Estimates, from a fitted model

For each compound: ML-estimated enthalpy of formation from the elements [eV/atom]; ML-estimated Debye temperature Θ_D [K]; ML-estimated thermal conductivity λ [W/m·K]; ML-estimated Young's modulus [GPa]
Cs7Na2La2MnBr17 = -2.0, 135, 0.439, 20
SnCl4 (P21/c) = -1.1, 131, 1.15, 11
AuPb = -0.11, 124, 45.2, 52
CePt2 = -1.1, 223, 9.7, 170
Ti2FeAu = -0.32, 315, 13.5, 150
NdMgCr2S7 = -1.3, 335, 1.71, 90
Fe1.9Mn0.1N = -0.16, 484, 6.4, 210
Rb6Y4Se4S5 = -2.0, 237, 1.89, 55
CdHF = -1.2, 239, 7.2, 41
CaMgS2O8 = -2.4, 500, 3.36, 90
VInCr2 = 0.02, 380, 8.5, 170
Nb2C5 = -0.22, 749, 28.5, 420
Ni4Pd1.9Mg0.1 = -0.05, 370, 94, 180
CuI2 = -0.23, 134, 1.48, 23
RbS2 = -0.8, 168, 0.88, 18
La3Sn3N7 = -0.9, 411, 5.4, 200
GdMn14Ga = -0.10, 402, 5.5, 170
Hf5GaRu2 = -0.54, 256, 6.9, 160
YTm = -0.08, 204, 12.2, 67
NbCu = 0.01, 332, 41.8, 160
ErOF = -4.2, 402, 5.3, 190
IF3 = -1.3, 174, 1.14, 23
IrNiO3 = -1.0, 385, 8.2, 190
Nd0.03Pr0.97B5.87 = -0.50, 679, 69, 260
KInI4 = -1.0, 103, 0.441, 13
Ta0.06Ti0.94C0.9 = -1.0, 867, 36.5, 460
Cd0.77Bi0.23O (Fm-3m) = -1.2, 281, 2.36, 100
Y5Ni2 = -0.28, 220, 1.18, 48
AlHS2 = -0.9, 349, 6.8, 47
PtBa2Se4 = -1.4, 187, 0.89, 48
Ba3DyRhO6 = -2.8, 337, 1.33, 130
MgTeO4 (P2/c, No. 13) = -1.9, 556, 13.4, 210